## amorphous In30Ga30Sn20Nb20 oxide
ML-r²SCAN+rVV10 results
remark: a learned potential made the glass
material density: 5.92 g/cm^3

## Fe0.78Zr0.08Si0.14 amorphous alloy
ML-r2SCAN meta-GGA results
remark: a learned potential made the glass
material density: 7.13 g/cm^3

## Ga16Ni3Y4 [P4/mmm, no. 123]
ML-r2SCAN meta-GGA results
B_0: 93 GPa

## a-Ge0.3As0.24Se0.41S0.05
ML-r²SCAN with HSE06's shift results
remark: a learned potential made the glass; this method failed a lab check
predicted Tauc-plot optical bandgap: 1.18 eV

## Sr3SiO [Pnma], As on Si's site
ML-DD-RSH-CAM results
remark: further charges may be stable
(0/1+) donor level above the valence band: 0.69 eV

## a-Al0.38Si0.25Ti0.2B0.17O1.72
ML-r2SCAN meta-GGA results
remark: a learned potential made the glass
static relative permittivity: 7.46

## VPrSe4 [I41/a, no. 88], Pr vacancy hopping, ion charge: 3, path: the easiest
ML-r²SCAN on a learned potential's paths results
E_m: 1.77 eV

## bilayer YTe3
ML-r²SCAN+rVV10 results
remark: this method failed a lab check
work of adhesion (W_ad): 0.380 J m-2

## interface of AlSb0.75P0.25 with Ga0.25In0.75As (substrate: InP(001))
ML-HSE06+SOC results
remark: this method failed a lab check
conduction band step from AlP0.25Sb0.75 to In0.75Ga0.25As: -0.95 eV

## Cs2Rb2BeSb2 [R-3m], Rb vacancy, in the growth that favours it most
ML-r²SCAN with HSE06 band edges results
remark: further charges may be stable
defect formation energy with E_F halfway between the VBM and CBM: 0.71 eV

## BaAl4O7 [Pmn21], N on O's site
ML-r²SCAN with HSE06 band edges results
remark: further charges may be stable
(1-/0) acceptor level above the valence band: 2.49 eV

## Y2Ti2O7 (100) covered by YSe (100)
ML-r²SCAN+rVV10 with HSE06 band edges results
remark: this method failed a lab check
n-type SBH: 0.39 eV

## Sc2BaSe4 [Pnma, no. 62]
ML-r²SCAN+rVV10 results
ΔH_f: -2.14 eV per atom

## Bi8Ca5Sr6 [Cmcm, no. 63], (021) surface
an ML model of the study of adsorption in HSE06+D4 (starting from r²SCAN's structures) results
adsorption energy E_ads of CO calculated using HSE06 with the D4 dispersion correction: -0.72 eV

## MgV2O6 (201)/SiC (110) (F-43m)
ML-r²SCAN+rVV10 results
remark: this method failed a lab check
ideal work of separation (W_sep): 1.57 J m-2

## Sc2Zr3O9 [C2/m]
ML-r²SCAN+rVV10 results
predicted VBM–CBM gap: 3.01 eV